Output of a DFT surrogate for possibly hypothetical materials (not simulated directly).

## Ni2SiO4 in Pnma, Ni vacancy (V_Ni) diffusion, ion charge: 2, path: the easiest
ML-r2SCAN+U on a learned potential's paths results
migration barrier: 1.0 eV

## TaN(10-10) [P-6m2] deposited on BaMg2P2(0001)
ML-r2SCAN+rVV10 with HSE06 band edges results
remark: this method failed a lab check
Schottky barrier to the conduction band: 1.2 eV

## Ca2As2PdAu in P21/c
ML-r2SCAN+rVV10 results
B0: 76 GPa

## CuInS2 in Pna2_1, In_S defect, Δμ at the growth limit of lowest defect ΔHf
ML-r2SCAN+rVV10 with HSE06 band edges results
remark: further charges may be stable
formation energy with the Fermi level at midgap: 2.0 eV

## Mn8Cu3Sb2Pt2Au3 in P4/mmm, (100)-oriented surface
ML-DFT (r2SCAN) results
specific surface energy: 1.2 J/m2

## MoSi2(110)/ML WSi2N4 junction
ML-r2SCAN+rVV10 results
rigid work of separation: 0.4 J/m2

## CaNiCuAs2 in I-4m2
ML-DFT (r2SCAN) results
B0: 89 GPa

## PrScO3(001) covered by MgSe(100)
ML-r2SCAN+rVV10 results
remark: this method failed a lab check
interfacial work of separation: 1.2 J/m2

## I41/amd Mg2NF(001) on Fm-3m Xe(111), fit 2
ML-r2SCAN+rVV10 with HSE06 band edges results
valence-band edge of Mg2NF above that of Xe: 3.4 eV

## PdCoO2/AlAs(001) Schottky contact
ML-DFT (r2SCAN) results
interfacial energy σ: -3.7 J/m2

## glassy Sn0.6Al0.25In0.15O1.8
ML-r2SCAN+rVV10 results
remark: a learned potential made the glass
E: 135 GPa

## bilayer PbSb2S4
ML-r2SCAN+rVV10 results
remark: this method failed a lab check
work of adhesion: 0.29 J/m2

## Ir7Bi5 in Pmm2
ML-DFT (r2SCAN) results
G: 31 GPa

## glassy Ag0.15Si0.1P0.12S0.63
ML-DFT (r2SCAN) results
remark: a learned potential made the glass
static relative permittivity: 10

## amorphous Ag86Zr8Zn6 oxide
ML-r2SCAN+rVV10 results
remark: a learned potential made the glass
energy of formation: -0.9 eV per atom

## Al0.0625Ga0.9375N/ZnO heterostructure on a (0001) Cd0.1875Zn0.8125O substrate
ML-HSE06 + spin-orbit coupling results
remark: this method failed a lab check
conduction-band edge of ZnO above that of Al0.0625Ga0.9375N: -0.4 eV

## CsBaPO4 in Pnma
ML-DFT (r2SCAN) results
CBM effective mass: 0.5 m_e

## RbCl(100) covered by BP(110)
ML-r2SCAN+rVV10 results
remark: this method failed a lab check
interfacial work of separation: 0.2 J/m2

## Co4SnF15 in P3_221, (01-11)-oriented surface, from the bulk band edges
ML-hybrid DFT (HSE06) results
valence band maximum below the vacuum level: 10.1 eV

## YbIn2Sb2 in P4_2/mnm, (111)-oriented surface
ML-r2SCAN+rVV10 results
workfunction: 4.1 eV

## KSbN2 in Pna2_1
ML-r2SCAN+rVV10 results
formation energy from the elements: 0.0 eV per atom

## Ba2H3F in C2/m
ML-DFT (r2SCAN) results
G: 18 GPa

## Ba(BF4)2 in C2/m, Na_Ba defect
ML-r2SCAN with HSE06 band edges results
remark: further charges may be stable
(0/-1) CTL above the VBM: 2.8 eV

## Ca4Mg3In in P2_1/c, (10-2)-oriented surface
ML-BEEF-vdW, on RPBE's structures results
CO adsorption energy (BEEF-vdW): -1.1 eV